## La2Co4PtAs3 in P-4m2, tetragonal
ML-DFT-r2SCAN results
smallest principal Drude plasma energy ħω_p: 1.49 eV

## Pd8AlGe2 in Immm, orthorhombic
ML-DFT-r2SCAN results
smallest principal Drude plasma energy ħω_p: 4.16 eV

## LaPd5Ni2 in I4/mmm, tetragonal
ML-DFT-r2SCAN results
smallest principal Drude plasma energy ħω_p: 3.14 eV

## Cr5Sb3Se in P6_3/mcm, hexagonal
ML-DFT-r2SCAN results
smallest principal Drude plasma energy ħω_p: 1.93 eV

## Cu2PdPb in P4/mmm, tetragonal
ML-DFT-r2SCAN results
smallest principal Drude plasma energy ħω_p: 5.97 eV

## SrCoMnN2 in R3, rhombohedral
ML-DFT-r2SCAN results
smallest principal Drude plasma energy ħω_p: 1.00 eV

## Ca2Fe3PPd2Pt7 in Amm2, orthorhombic
ML-DFT-r2SCAN results
smallest principal Drude plasma energy ħω_p: 2.39 eV

## Sr2UTe2As3 in R3m, rhombohedral
ML-r²SCAN+rVV10 results
smallest principal Drude plasma energy ħω_p: 0.44 eV

## HoRh4Co4 in P42/nmc
ML-DFT-r2SCAN results
smallest principal Drude plasma energy ħω_p: 3.66 eV

## CaY2Zn in P4/mmm, tetragonal
ML-DFT-r2SCAN results
smallest principal Drude plasma energy ħω_p: 1.88 eV

## MgZrTe3 in C2/m, monoclinic
ML-DFT-r2SCAN results
smallest principal Drude plasma energy ħω_p: 0.63 eV

## La2Pt4Ag3Ga in P-4m2, tetragonal
ML-DFT-r2SCAN results
smallest principal Drude plasma energy ħω_p: 3.24 eV